Learned estimates of DFT results for known or invented materials.

compound & space group & method & remark & result \\
\hline
NaLiZrSiO$_5$ & P2$_1$, monoclinic & ML-DFT-r2SCAN & - & estimated band gap 4.96 eV \\
monolayer PtTe2 on ZrSiSe & - & ML-r²SCAN+rVV10 with HSE06 band edges & this method failed a lab check & electron barrier 0.92 eV \\